formula & method & remark & static dielectric constant \\
\hline
TiO1.714N0.19 glass & ML-r²SCAN & a learned potential made the glass & 34 \\
Ge15Ga14As10Se61 glass & ML-r²SCAN & a learned potential made the glass & 11 \\
amorphous B75Al25 oxynitride with 45% N & ML-r²SCAN & a learned potential made the glass & 5.6 \\
88.3SnO2–11.7Na2O glass (mol%) & ML-r²SCAN & a learned potential made the glass & 13 \\
amorphous In48Ga32Al14Sn6 oxide & ML-r²SCAN & a learned potential made the glass & 14 \\
42WO3–26GeO2–22MgO–10ZnO glass (mol%) & ML-r²SCAN & a learned potential made the glass & 9 \\
amorphous Si96Mo4 oxide & ML-r²SCAN & a learned potential made the glass & 3.9 \\
32.8B2O3–31.1Al2O3–36.1BaO glass (mol%) & ML-r²SCAN & a learned potential made the glass & 8 \\
29.9Ga2O3–27.3SnO2–23.4ZrO2–19.5ZnO glass (mol%) & ML-r²SCAN & a learned potential made the glass & 15 \\
78.9SiO2–15.8SrO–5.3B2O3 glass (mol%) & ML-r²SCAN & a learned potential made the glass & 5.3 \\
Si0.76La0.24O0.752N0.752 glass & ML-r²SCAN & a learned potential made the glass & 12 \\
50SnO2–22Ga2O3–28ZnO glass (mol%) & ML-r²SCAN & a learned potential made the glass & 14 \\
49.2B2O3–17.5K2O–33.3SiO2 glass (mol%) & ML-r²SCAN & a learned potential made the glass & 5.0 \\
amorphous Ge62Si25Ti13 oxide & ML-r²SCAN & a learned potential made the glass & 5.7 \\
Al46Sn10Te28In16 glass & ML-r²SCAN & a learned potential made the glass & 19 \\
Zr0.79Ga0.12Sr0.09O1.3N0.367 glass & ML-r²SCAN & a learned potential made the glass & 23 \\
Sb28Ge27Se45 glass & ML-r²SCAN & a learned potential made the glass & 24 \\
38SrO–25.7TiO2–24.6SiO2–11.7B2O3 glass (mol%) & ML-r²SCAN & a learned potential made the glass & 11 \\
27.4Al2O3–56.1SiO2–16.6GeO2 glass (mol%) & ML-r²SCAN & a learned potential made the glass & 5.7 \\
a-HfAlOxNy (Hf:Al = 75:25, O:N = 94:6) & ML-r²SCAN & a learned potential made the glass & 17 \\
amorphous Al66Si29Ti5 oxide & ML-r²SCAN & a learned potential made the glass & 7.4 \\
amorphous Zn79Al14Ni7 oxide & ML-r²SCAN & a learned potential made the glass & 12 \\
Si0.69Ca0.28B0.03O0.766N0.626 glass & ML-r²SCAN & a learned potential made the glass & 9 \\
amorphous Si62Y38 oxynitride with 52% N & ML-r²SCAN & a learned potential made the glass & 13 \\